Estimates, from a fitted model

Under ambient conditions, KDyZnF6 has an ML-estimated volume per atom of 13.5 Å³ per atom.

Under ambient conditions, In2Cr3S2 has an ML-estimated melting point of 683 K.

Under ambient conditions, Hg8As6SeI2O25 has an ML-estimated compression modulus of 107 gigapascals.

Under ambient conditions, Ba2HoNb0.9Ta0.1Ce0.018O6.036 has an ML-estimated static dielectric constant of 36.

Under ambient conditions, CdSiC2N4 has an ML-estimated shear modulus μ of 28 GPa.

Under ambient conditions, SrInPSe has an ML-estimated direct gap of 2.01 eV.

Under ambient conditions, PtBr4 has an ML-estimated compressional wave velocity of 2.41 mm/μs.

Under ambient conditions, Pt5P has an ML-estimated compression modulus of 238 gigapascals.

Under ambient conditions, Ge5Pt has an ML-estimated volume per atom of 16.4 Å³ per atom.

Under ambient conditions, Mn6Si7Ag16 has an ML-estimated Young's modulus of 73 gigapascals.

Under ambient conditions, Mn3Sn2Te6 has an ML-estimated coefficient of thermal conductivity of 0.477 W/(m K).

Under ambient conditions, CsY2Cu3Se5 has an ML-estimated bandgap of 1.64 electronvolts.